Calculated results with some random noise added

{"formula": "m-HfO2", "case": "Si_Hf-Ta_Hf pair", "xc": "approximate HSE06", "E(+1/0) − E_VBM [eV]": 4.33}
{"formula": "Hf0.5Zr0.5O2 in hafnia's polar orthorhombic form, with Hf and Zr in alternate (001) planes", "case": "one H atom in an interstitial position directly beside Al occupying one Hf site", "xc": "approximate HSE06", "binding energy at E_F = the conduction band's bottom [eV]": -0.25}
{"formula": "rhombohedral LaAlO3", "sg": "R-3c", "case": "substitutional Hf on the Al site next to Mg substituting for Al", "xc": "approximate HSE06", "binding energy associated with Hf_Al(+1) + Mg_Al(0) → Hf_Al–Mg_Al(+1) [eV]": 0.15}
{"formula": "α-quartz SiO2", "sg": "P3221", "case": "complex of C substituting for O and a Ga_Si substitution", "xc": "approximate HSE06", "remark": "C_O–Ga_Si(+1) has rearranged away from the named sites; C_O–Ga_Si can rearrange into a lower defect", "transition level below conduction band (+1/0) [eV]": 4.1}
{"formula": "Ge", "sg": "Fd-3m", "case": "interstitial P atom carrying total charge +1, diamond-cubic", "xc": "approximate HSE06", "migration barrier (in all three dimensions) [eV]": 0.4}
{"formula": "monoclinic ZrO2", "sg": "P21/c", "case": "vacancy of O next to a vacancy of O", "xc": "approximate HSE06", "+1/0 charge-state transition energy above the VBM [eV]": 3.59}
{"formula": "La2O3", "sg": "P-3m1", "case": "Fe migration by the interstitial mechanism, hexagonal, charge +1, unpaired electrons: 3", "xc": "approximate HSE06", "migration enthalpy (within the (0 0 1) plane) [eV]": 0.53}
{"formula": "BeO", "sg": "P63mc", "case": "Ca atom at an interstitial site carrying total charge +2, wurtzite", "xc": "approximate r2SCAN", "remark": "r2SCAN's barrier changed by +0.30 eV from the smaller supercell to the larger, so it may not be converged in the cell's size", "activation energy for migration (within the (0 0 1) plane) [eV]": 1.43}
{"formula": "α-Al2O3", "case": "F on the O sublattice and one C atom in place of a host O atom side by side", "xc": "approximate HSE06", "complex binding energy, C_O(+2) + F_O(+1) → C_O–F_O(+3) [eV]": -0.39}
{"formula": "MgO", "sg": "Fm-3m", "case": "aluminum migration by the interstitial mechanism, rock-salt, charge +3", "xc": "approximate r2SCAN", "migration energy (in all three dimensions) [eV]": 0.93}
{"formula": "zinc-blende ZnSe", "case": "nearest-neighbour pair of the In-on-Zn substitution and a single Li atom replacing Zn", "xc": "approximate HSE06", "neutral-state association energy [eV]": 3.02}
{"formula": "CuAu-I ordered InGaAs2", "case": "Sn substituting for In immediately neighbouring a single Te atom replacing As, an ordered alloy", "xc": "approximate HSE06", "binding energy (positive if they attract) (between neutral defects) [eV]": -0.15}